Estimates, from a fitted model

For each compound: ML-estimated C_12 [GPa]; ML-estimated total thermal conductivity [W/(m K)]; ML-estimated Debye temperature [kelvins]
BP0.95As0.05 is 77 193 933
Nb3CrSe1.2S4.8 is 54 2.92 372
Rb3Cd2Ag3Cl7Br3 is 19.9 0.391 152
cubic Fe0.87Mn2.13Ga (space group No. 216) is 87 7.5 383
CoPdZn is 122 41.2 310
Cr0.85Ru0.15 is 111 14.6 528
F18Pd3Pt2Zn is 14.2 2.25 254
AgBiCl6K2 is 21.3 0.422 169
F7HoK4 is 18.3 2.13 298
Yb0.75Eu0.25 is 13.1 1.42 116
Dy2O7Zr2 is 105 1.94 517
MnBa2O4 is 58 1.65 342
KBr0.73Cl0.27 is 6.6 2.92 182
Ti0.16V0.84 is 120 17.0 378
HfMnN is 123 15.3 456
rhombohedral H6O10Rb2STe (space group No. 146) is 21.1 0.82 269
CeSi2Rh2C is 114 10.1 368
Ni0.96Cr0.04 (space group Fm-3m) is 155 74 472
Nb1.14Cr1.86 is 168 31.2 451
ClS0.784Se1.176 is 5.6 1.29 156
Lu0.85B0.15 is 34.0 6.6 185
Dy2Ge2S7 is 31.0 1.45 271
Ru6Se2Si is 155 5.00 314
Pb0.1Ge0.9O2 is 98 13.1 516
PbMg0.16Nb0.84O3 is 70 1.23 318
SeO is 13.1 3.74 189
Ge2V is 49.6 10.2 492
Y2Zr2Se7 is 34.5 1.05 247
cubic Cs0.04Na0.96I (space group No. 225) is 8.5 1.29 158
PbMg0.26Nb0.74O3 is 73 1.28 334
CsF3Zn is 34.0 2.01 272
Cl6S is 4.08 1.16 154